ML-r2SCAN with HSE06 band edges predicts that the point defect V_S in NbLaNaCsS₅ (P4/nmm) (remark: further charges may be stable) has a transition level above valence band (+1/0) of 1.91 eV.

ML-hybrid DFT (HSE06) gives the point defect F_S in lanthanum tin sulfide (La₂SnS₅) (Pbam) (remark: further charges may be stable) a transition level above valence band (+1/0) of 0.53 eV.

ML-r2SCAN with HSE06 band edges gives Zr on Y's site in Y3CuGeSe7 (P63) (remark: further charges may be stable) a transition level above valence band (+1/0) of 1.67 eV.

ML-hybrid DFT (HSE06) predicts that the point defect V_O in tungsten bronze Ta₅LaK₂O₁₅ (remark: further charges may be stable) has a transition level above valence band (+1/0) of 4.08 eV.

ML-r2SCAN with HSE06 band edges gives the point defect F_O in aluminum tungsten oxide (AlWO₄) (C2/m) (remark: further charges may be stable) a transition level above valence band (+1/0) of 1.71 eV.

ML-hybrid DFT (HSE06) gives the point defect Nb_Hf in calcium hafnium oxide (Ca₂Hf₇O₁₆) (R-3) (remark: further charges may be stable) a transition level above valence band (+1/0) of 3.99 eV.

ML-r2SCAN with HSE06 band edges gives the point defect Si_Ga in intermetallic RuGa₂ (Fddd) (remark: further charges may be stable) a transition level above valence band (+1/0) of 0.58 eV.

ML-r2SCAN+rVV10 with HSE06 band edges gives the point defect O_Bi in intermetallic CsBa₃PbBi (Pmc2₁) (remark: further charges may be stable) a transition level above valence band (+1/0) of 0.44 eV.

ML-hybrid DFT (HSE06) gives the point defect V_S in calcium cerium sulfide (CaCeS₃) (Pnma) (remark: further charges may be stable) a transition level above valence band (+1/0) of 1.67 eV.

ML-DD-RSH-CAM gives the point defect Tb_Mg in MgSO₄·H₂O (C2/c) (remark: further charges may be stable; 4f levels left out) a transition level above valence band (+1/0) of 7.77 eV.

ML-hybrid DFT (HSE06) gives the point defect F_O in radium nickel oxide (RaNiO₂) (Cmcm) (remark: further charges may be stable) a transition level above valence band (+1/0) of 1.14 eV.

ML-r2SCAN with HSE06 band edges predicts that the point defect Dy_Cd in Ag₂Cd₄AlGdO₈ (I-42m) (remark: further charges may be stable; 4f levels left out) has a transition level above valence band (+1/0) of 1.32 eV.

ML-hybrid DFT (HSE06) predicts that Pb on Bi's site in NaBiMo2O8 (I-4) (remark: further charges may be stable) has a transition level above valence band (+1/0) of 1.01 eV.

ML-r2SCAN with HSE06 band edges gives the point defect Smᵢ in samarium lutetium aluminum oxide (SmLu₃Al₂O₉) (P2₁/c) (remark: further charges may be stable; 4f levels left out) a transition level above valence band (+1/0) of 5.39 eV.

ML-hybrid DFT (HSE06) gives the point defect F_O in rubidium lanthanum oxide (RbLaO₂) (R-3m) (remark: further charges may be stable) a transition level above valence band (+1/0) of 4.83 eV.

ML-hybrid DFT (HSE06) gives the point defect V_N in SnZn₂SiN₄ (Pmn2₁) (remark: further charges may be stable) a transition level above valence band (+1/0) of 2.49 eV.